Q: What does an ML model of the study of adsorption in HSE06 (starting from r²SCAN's structures) give for the (0001) surface of GeC2H [P-3m1]?
A: The HSE06-calculated oxygen adsorption energy ΔE_O is 2.6 eV.